Sr<sub>3</sub>Cd<sub>2</sub>O<sub>6</sub> in R-3c, #167 was studied in ML-r²SCAN+U, where its mean electron mass equals 0.7 electron masses.
a Zn<sub>0.3125</sub>Cd<sub>0.6875</sub>Se/In<sub>0.75</sub>Ga<sub>0.25</sub>As<sub>0.5625</sub>P<sub>0.4375</sub> heterostructure grown on InP(110) was studied in ML-HSE06 with spin–orbit coupling (remark: this method failed a lab check), where its hole barrier from the first layer into the second equals -0.6 eV.